{"compound": "monoclinic Sr2Au2Sn", "space_group": "#15", "method": "ML-r2SCAN meta-GGA", "unscreened plasma energy of free electrons [eV]": 2.33}
{"compound": "trigonal Ru2Ni", "space_group": "#164", "method": "ML-r2SCAN meta-GGA", "unscreened plasma energy of free electrons [eV]": 6.94}
{"compound": "tetragonal V5WNi2", "space_group": "#139", "method": "ML-r2SCAN meta-GGA", "unscreened plasma energy of free electrons [eV]": 3.45}
{"compound": "tetragonal ScRuSn3", "space_group": "#107", "method": "ML-r2SCAN meta-GGA", "unscreened plasma energy of free electrons [eV]": 3.38}
{"compound": "rhombohedral PdPtZnAg", "space_group": "#160", "method": "ML-r2SCAN meta-GGA", "unscreened plasma energy of free electrons [eV]": 6.57}
{"compound": "Cu4P", "space_group": "I4/m", "method": "ML-r2SCAN meta-GGA", "unscreened plasma energy of free electrons [eV]": 5.85}
{"compound": "rhombohedral Rh2AgBe", "space_group": "#160", "method": "ML-r2SCAN meta-GGA", "unscreened plasma energy of free electrons [eV]": 6.33}
{"compound": "tetragonal La2Ir3CuSi4", "space_group": "#115", "method": "ML-r2SCAN meta-GGA", "unscreened plasma energy of free electrons [eV]": 4.00}
{"compound": "orthorhombic Ca3SrNi3", "space_group": "#63", "method": "ML-r2SCAN meta-GGA", "unscreened plasma energy of free electrons [eV]": 2.42}
{"compound": "Hf3TiC2Ga2", "space_group": "P3m1", "method": "ML-r2SCAN meta-GGA", "unscreened plasma energy of free electrons [eV]": 4.10}
{"compound": "MnCo2Sb12Ir", "space_group": "R-3", "method": "ML-r2SCAN meta-GGA", "unscreened plasma energy of free electrons [eV]": 1.79}
{"compound": "orthorhombic NbCoB3", "space_group": "#63", "method": "ML-r2SCAN meta-GGA", "unscreened plasma energy of free electrons [eV]": 4.00}
{"compound": "tetragonal RaAlGeF", "space_group": "#129", "method": "ML-r2SCAN meta-GGA", "unscreened plasma energy of free electrons [eV]": 1.62}
{"compound": "Sr10HfGe17", "space_group": "P1", "method": "ML-r2SCAN meta-GGA", "unscreened plasma energy of free electrons [eV]": 1.59}
{"compound": "YCo6Ir6", "space_group": "P2/m", "method": "ML-r2SCAN meta-GGA", "unscreened plasma energy of free electrons [eV]": 3.70}
{"compound": "Ca3AuSi8", "space_group": "P3m1", "method": "ML-r2SCAN meta-GGA", "unscreened plasma energy of free electrons [eV]": 3.05}
{"compound": "cubic ScZr3Ba", "space_group": "#221", "method": "ML-r2SCAN meta-GGA", "unscreened plasma energy of free electrons [eV]": 3.30}
{"compound": "Ca2Rh4Zn5", "space_group": "Fmmm", "method": "ML-r2SCAN meta-GGA", "unscreened plasma energy of free electrons [eV]": 2.85}
{"compound": "La2IrZn7", "space_group": "P4mm", "method": "ML-r2SCAN meta-GGA", "unscreened plasma energy of free electrons [eV]": 4.31}
{"compound": "orthorhombic UPd2Si", "space_group": "#62", "method": "ML-r2SCAN meta-GGA", "unscreened plasma energy of free electrons [eV]": 1.72}
{"compound": "orthorhombic ScZn4Ag2", "space_group": "#65", "method": "ML-r2SCAN meta-GGA", "unscreened plasma energy of free electrons [eV]": 6.13}
{"compound": "SrMg2Zn2", "space_group": "I4/mmm", "method": "ML-r2SCAN meta-GGA", "unscreened plasma energy of free electrons [eV]": 6.33}
{"compound": "trigonal YPt5Ge", "space_group": "#157", "method": "ML-r2SCAN meta-GGA", "unscreened plasma energy of free electrons [eV]": 3.74}
{"compound": "ScAsS", "space_group": "P21/c", "method": "ML-r2SCAN+rVV10", "unscreened plasma energy of free electrons [eV]": 1.79}
{"compound": "SnAgSb", "space_group": "P63/mmc", "method": "ML-r2SCAN+rVV10", "unscreened plasma energy of free electrons [eV]": 4.95}
{"compound": "orthorhombic Dy6Sn2AsS3", "space_group": "#25", "method": "ML-r2SCAN+rVV10", "unscreened plasma energy of free electrons [eV]": 3.13}
{"compound": "tetragonal CoNiRh4Mg2", "space_group": "#123", "method": "ML-r2SCAN meta-GGA", "unscreened plasma energy of free electrons [eV]": 5.08}
{"compound": "Zn7Fe2Ni2BiSb12", "space_group": "I4/mmm", "method": "ML-r2SCAN meta-GGA", "unscreened plasma energy of free electrons [eV]": 2.91}
{"compound": "hexagonal SrCo3Zn", "space_group": "#194", "method": "ML-r2SCAN meta-GGA", "unscreened plasma energy of free electrons [eV]": 4.09}
{"compound": "Mg2Zr3Zn3Pt3Au", "space_group": "C2", "method": "ML-r2SCAN meta-GGA", "unscreened plasma energy of free electrons [eV]": 2.79}
{"compound": "Hf3Rh2Au3", "space_group": "P-62m", "method": "ML-r2SCAN meta-GGA", "unscreened plasma energy of free electrons [eV]": 3.50}
{"compound": "triclinic LaVAl2", "space_group": "#2", "method": "ML-r2SCAN meta-GGA", "unscreened plasma energy of free electrons [eV]": 1.94}